Estimates, from a fitted model

# ML-estimated bulk modulus [GPa]; ML-estimated indentation hardness [GPa]; ML-estimated formation enthalpy [eV atom⁻¹]; ML-estimated linear expansion coefficient [10⁻⁶ K⁻¹]
Nb0.95Ti0.05P0.95: 196 8 -1.0 7.6
CeC: 88 6.7 -0.47 9.1
Ta0.18Ti2.82AlC2: 165 8 -0.8 8.6
P₆PtO₁₀: 26.2 5.6 -2.0 18.4
BaSr(CO₃)₂: 54 2.9 -2.5 22.1
AgMgPtO₄: 141 7.8 -1.2 8.2
Ti₄CdPd₃O₁₂: 211 10 -2.3 7.7
Na(OsSb3)4: 106 4.5 -0.14 11.0
Mo₃Sb₅.₁Te₁.₉: 108 4.7 -0.19 10.4
Al2Tl2Te4PdSe2: 25.8 1.2 -0.50 15.3
MgP: 62 3.9 -0.68 11.7
K2TlB2S2F5: 19.5 1.4 -2.3 28.1
NiSeOF4: 33.6 2.5 -1.8 22.1
ZnO6N2: 27.1 1.2 -0.63 26.1
La₂Ge₂Te₇: 32.5 1.9 -0.9 13.3
Al₀.₄Ga₀.₆PO₄: 35.2 7.7 -2.7 12.2